Formula & Space group & Functional & Interband imaginary permittivity ε″ at 3 eV \\
\hline
LaYRh4Ge2 & P-6m2, no. 187 & ML-DFT-r2SCAN & 12 \\
V12WAl3 & Pmmm, no. 47 & ML-DFT-r2SCAN & 20 \\
RhAu2Sb4 & P-3m1, no. 164 & ML-DFT-r2SCAN & 13 \\
ZrTe & I4_1md, no. 109 & ML-DFT-r2SCAN & 12 \\
MnAu6Ge & C2/m, no. 12 & ML-DFT-r2SCAN & 11 \\
Ta5Ru6Rh & Immm, no. 71 & ML-DFT-r2SCAN & 30 \\
Lu3OS2 & P-3m1 & ML-DFT-r2SCAN & 2.1 \\
TiCoAl & P-62m & ML-DFT-r2SCAN & 20 \\
Zn13Hg16 & I-43m, no. 217 & ML-DFT-r2SCAN & 10 \\
WVRhZn & F-43m, no. 216 & ML-DFT-r2SCAN & 25 \\
Sr5Mg6Zn7In6 & I4cm, no. 108 & ML-DFT-r2SCAN & 12 \\
CsHf2Zr6N8 & I4mm, no. 107 & ML-r²SCAN+rVV10 & 4.0 \\
Sr2AuZn3Pd4 & P-4m2, no. 115 & ML-DFT-r2SCAN & 8 \\
La2Zn3Al5 & I4/mmm & ML-DFT-r2SCAN & 19 \\
LaZn & Imma, no. 74 & ML-DFT-r2SCAN & 8 \\
Zr10Nb3B3C12 & Pm-3m & ML-DFT-r2SCAN & 12 \\